# A fitted model's guesses for possibly hypothetical materials

[ML-DFT-r2SCAN] BiMg2SbO6 [R3]: maximum longitudinal piezoelectric voltage coefficient = 22 mV m/N
[ML-DFT-r2SCAN] TlZn2PO6 [No. 146]: maximum longitudinal piezoelectric voltage coefficient = 74 mV m/N
[ML-r2SCAN+rVV10 and r2SCAN] strontium gold tin nitride (SrAu2SnN4) [No. 23]: maximum longitudinal piezoelectric voltage coefficient = 52 mV m/N
[ML-DFT-r2SCAN] SrCd3Ga6TeO12 [No. 217]: maximum longitudinal piezoelectric voltage coefficient = 61 mV m/N